ML estimates for known or invented materials (not first-principles results).

| Compound | Space group | Case | Method | Remark | Result |
|---|---|---|---|---|---|
| Sb61Se31S8 glass (at.%) | - | - | ML-r²SCAN+rVV10 | a learned potential made the glass | tensile modulus 25 GPa |
| TaAlGa3BiO10 | R-3 | - | ML-r²SCAN+rVV10, averaged at 300 K | - | direction-averaged hole mass 1.9 m_0 |
| RbH2PO3 | P21/c | - | ML-r2SCAN meta-GGA | - | average electron effective mass 3 m_0 |
| Mo | Im-3m | dilute Sn impurity | ML-r2SCAN meta-GGA | - | dissolution energy from the elemental solute 0.6 eV |
| La3V2BiS8 | R-3m | - | ML-HSE06 hybrid DFT | - | estimated bandgap 1.7 eV |
| Fm-3m Co2FeAl(110) on I-42d CdSnAs2(110) | - | - | ML-r²SCAN+rVV10 with HSE06 band edges | this method failed a lab check | φ_Bn -0.5 eV |
| TaAuO4 | I41/a | temperature: 300 | ML-r2SCAN meta-GGA | - | average LTC at 300 K excluding isotope scattering, from r2SCAN Boltzmann transport calculations 9 W/m-K |
| MoS2 (0001) [P63/mmc]/BaTiO3 (100) [P4mm] heterojunction, lattice match 3 | - | - | ML-r²SCAN+rVV10 with HSE06 band edges | - | VBM of MoS2 relative to BaTiO3 1.4 eV |
| Ge62Sb38 glass (at.%) | - | - | ML-r²SCAN+rVV10 | a learned potential made the glass | density 5.7 g/cm3 |
| Lu2UV6Ni4O21 | C2/m | - | ML-r²SCAN0 | without LO-TO splitting | highest-frequency Γ mode without LO–TO splitting 838 cm⁻¹ |
| interface between CoPd and amorphous SiO2 | - | - | ML-r2SCAN meta-GGA | a learned potential made the glass; this method failed a lab check | effective work function 4.6 eV |
| Ba2CdO3 | C2/c | O on Cd's site | ML-HSE06 hybrid DFT | further charges may be stable | (0/+1) charge transition level above the VBM 0.9 eV |